According to ML-r2SCAN+rVV10, the HfNI bilayer (remark: this method failed a lab check) has a work of separation of 0.28 J/m². At the ML-r2SCAN+rVV10 level, the FeI3 bilayer (remark: this method failed a lab check) shows a work of separation of 0.21 J/m². At the ML-r2SCAN+rVV10 level, bilayer NbOsI4 (remark: this method failed a lab check) shows a work of separation of 0.26 J/m². At the ML-r2SCAN+rVV10 level, bilayer MoS3 (remark: this method failed a lab check) shows a work of separation of 0.32 J/m². At the ML-r2SCAN+rVV10 level, the CoC2N2Se2 bilayer (remark: this method failed a lab check) shows a work of separation of 0.23 J/m². According to ML-r2SCAN+rVV10, the NaInI4O12 bilayer (remark: this method failed a lab check) has a work of separation of 0.76 J/m². According to ML-r2SCAN+rVV10, the Hf3S2 bilayer (remark: this method failed a lab check) has a work of separation of 0.50 J/m². At the ML-r2SCAN+rVV10 level, the InSI bilayer (remark: this method failed a lab check) shows a work of separation of 0.21 J/m². According to ML-r2SCAN+rVV10, the TaO2Cl2 bilayer (remark: this method failed a lab check) has a work of separation of 0.22 J/m². According to ML-r2SCAN+rVV10, the CdInCl4 bilayer (remark: this method failed a lab check) has a work of separation of 0.20 J/m². According to ML-r2SCAN+rVV10, bilayer InS (remark: this method failed a lab check) has a work of separation of 0.24 J/m². According to ML-r2SCAN+rVV10, the MgCu3Cl2(OH)6 bilayer (remark: this method failed a lab check) has a work of separation of 0.74 J/m². According to ML-r2SCAN+rVV10, the CaSrP2Se6 bilayer (remark: this method failed a lab check) has a work of separation of 0.24 J/m². At the ML-r2SCAN+rVV10 level, the Ta2S bilayer (remark: this method failed a lab check) shows a work of separation of 0.62 J/m². According to ML-r2SCAN+rVV10, bilayer TaMoS4 (remark: this method failed a lab check) has a work of separation of 0.38 J/m². At the ML-r2SCAN+rVV10 level, bilayer CuO (remark: this method failed a lab check) shows a work of separation of 0.48 J/m². According to ML-r2SCAN+rVV10, bilayer WS2 (group 160) (remark: this method failed a lab check) has a work of separation of 0.34 J/m². According to ML-r2SCAN+rVV10, bilayer NaNbCl6 (remark: this method failed a lab check) has a work of separation of 0.22 J/m². At the ML-r2SCAN+rVV10 level, the SbI3 bilayer (remark: this method failed a lab check) shows a work of separation of 0.19 J/m². At the ML-r2SCAN+rVV10 level, the NiPS3 bilayer (remark: this method failed a lab check) shows a work of separation of 0.28 J/m². At the ML-r2SCAN+rVV10 level, the CaAsTe3 bilayer (remark: this method failed a lab check) shows a work of separation of 0.30 J/m². According to ML-r2SCAN+rVV10, the CoTe bilayer (remark: this method failed a lab check) has a work of separation of 0.37 J/m². According to ML-r2SCAN+rVV10, the HfZrSe4 bilayer (remark: this method failed a lab check) has a work of separation of 0.29 J/m². According to ML-r2SCAN+rVV10, bilayer TaNi2Se3 (remark: this method failed a lab check) has a work of separation of 0.34 J/m². According to ML-r2SCAN+rVV10, the TiS bilayer (remark: this method failed a lab check) has a work of separation of 0.46 J/m². According to ML-r2SCAN+rVV10, bilayer MnRhTe4 (remark: this method failed a lab check) has a work of separation of 0.53 J/m². At the ML-r2SCAN+rVV10 level, the TaNiSe2 bilayer (remark: this method failed a lab check) shows a work of separation of 0.36 J/m². According to ML-r2SCAN+rVV10, bilayer CaB2N2H10 (remark: this method failed a lab check) has a work of separation of 0.28 J/m². According to ML-r2SCAN+rVV10, bilayer InTe (remark: this method failed a lab check) has a work of separation of 0.23 J/m². At the ML-r2SCAN+rVV10 level, bilayer CuTeI (remark: this method failed a lab check) shows a work of separation of 0.30 J/m². According to ML-r2SCAN+rVV10, bilayer TaFeTe4 (remark: this method failed a lab check) has a work of separation of 0.36 J/m². At the ML-r2SCAN+rVV10 level, the HgCS3 bilayer (remark: this method failed a lab check) shows a work of separation of 0.29 J/m².